Estimated by a model fitted to DFT

| compound | system | functional | neutral-state association energy [eV] |
|---|---|---|---|
| α-Al2O3 | nearest-neighbor pair of magnesium in place of one aluminum atom and beryllium substituting for aluminum | estimated HSE06 | 0.88 |